Estimated by a model fitted to DFT

Fm-3m Ac(110) on Pnma TiSi(001) by surrogate r²SCAN+rVV10 → work of separation 1.9 J/m²
tetragonal YSi2(001)/NbRh3(111) interface by surrogate r²SCAN+rVV10 → work of separation 4.02 J/m²
P212121 BaSiO3(001) on I4/mmm Bi2O2Te(112) by surrogate r²SCAN+rVV10 → work of separation 0.71 J/m²
HfSe3(10-1)/hexagonal GaN(11-20) interface by surrogate r²SCAN+rVV10 → work of separation 0.41 J/m²
V-terminated A15-structured V3Si(001)/In(101) interface by surrogate r²SCAN+rVV10 (remark: this method has passed no lab check, and failed one on pairs that react) → work of separation 2.42 J/m²
Pnma PtGe(001) on Pm-3n Nb3Au(100) by surrogate r²SCAN+rVV10 → work of separation 3.64 J/m²
cubic perovskite-structured SrVO3(110)/Au(111) interface by surrogate r²SCAN+rVV10 (remark: this method has passed no lab check, and failed one on pairs that react) → work of separation 0.79 J/m²
Sb(0001)/WSi2(101) interface by surrogate r²SCAN+rVV10 → work of separation 0.93 J/m²
InGaP2(112) [zincblende (110)]/PrBr3(10-11) interface by surrogate r²SCAN+rVV10 → work of separation 0.35 J/m²
Ti2InN(0001)/CaCl2(100) interface by surrogate r²SCAN+rVV10 (remark: this method failed a lab check: work of separation) → work of separation 1.14 J/m²
Sc2Se3(001)/Na2O(110) interface by surrogate r²SCAN+rVV10 → work of separation 1.64 J/m²
Nb6C5(021)/MoO3(100) interface by surrogate r²SCAN+rVV10 (remark: this method failed a lab check: work of separation) → work of separation 1.91 J/m²
TiSb2(101)/Na3OCl(100) interface by surrogate r²SCAN+rVV10 (remark: this method failed a lab check: work of separation) → work of separation 1.38 J/m²
Pm-3m CoAl(110) on P63mc MoN(10-10) by surrogate r²SCAN+rVV10 → work of separation 3.32 J/m²
Pa-3 RuS2(100) on Cmce Bi2TeO6(010) by surrogate r²SCAN+rVV10 → work of separation 1.59 J/m²
W(110) on LiCl(001) (rock salt structure) by surrogate r²SCAN+rVV10 (remark: this method failed a lab check: a work of adhesion's change between two substrates) → work of separation 0.36 J/m²
Ti3O(0001)/TiRu(100) interface by surrogate r²SCAN+rVV10 → work of separation 5.57 J/m²
Cmcm ScSi(111) on P2/c GdTaO4(010) by surrogate r²SCAN+rVV10 (remark: this method failed a lab check: work of separation) → work of separation 1.08 J/m²
fluorite-structured BaF2(110)/La(001) interface by surrogate r²SCAN+rVV10 (remark: this method failed a lab check: a work of adhesion's change between two substrates) → work of separation 0.67 J/m²
SrCaSi(001)/NaYS2(10-14) interface by surrogate r²SCAN+rVV10 → work of separation 0.91 J/m²
ScAl3(111)/K2S(111) interface by surrogate r²SCAN+rVV10 (remark: this method failed a lab check: work of separation) → work of separation 0.37 J/m²
RuB2(100)/ZrB12(111) interface by surrogate r²SCAN+rVV10 → work of separation 4.68 J/m²
NbTe2(20-1)/Ca3BiN(100) interface by surrogate r²SCAN+rVV10 (remark: this method failed a lab check: work of separation) → work of separation 0.92 J/m²
I4/mcm Mo2B(211) on R32 Ni3S2(10-11) by surrogate r²SCAN+rVV10 → work of separation 3.04 J/m²